Compound, Space group, Case, Functional, Surface energy σ [J/m²]
Ta3Al, Cmcm, (110) surface, ML-r²SCAN, 2.44